Estimates for ideal, clean interfaces

[ML-predicted r2SCAN+rVV10] PbFCl-type BaHCl (001) with a rhombohedral PdCoO2 (01-15) overlayer (remark: this method failed a lab check: work of separation): work per unit area to separate the interface into two free surfaces = 0.7 J m-2
[ML-predicted r2SCAN+rVV10] I41/amd YSi2(103) on P-3m1 Ti2O(10-10): work per unit area to separate the interface into two free surfaces = 3.4 J m-2